An interstitial Al atom in monoclinic tin niobium oxide (SnNb2O6) (C2/c) (at the chemical potential limit most favorable to the defect) was studied in ML-r²SCAN with HSE06 band edges (remark: further charges may be stable), where its defect formation energy at mid-gap equals 0.68 eV.
monoclinic La6C3Sn2 (C2/m) was studied in ML-r2SCAN, where its shear modulus equals 23.3 GPa.
Within ML-r²SCAN+U, a neutral O monovacancy in orthorhombic strontium neodymium nickel oxide (SrNd2NiO5) (Immm) (under oxygen-rich conditions) is found to have a defect formation enthalpy ΔHf of 5.05 eV.
Within ML-r²SCAN+rVV10 with HSE06 band edges, a hexagonal BN(0001)/orthorhombic BaB2Se6(001) heterostructure is found to have a valence band discontinuity ΔEv (positive if higher in BN) of -0.73 eV.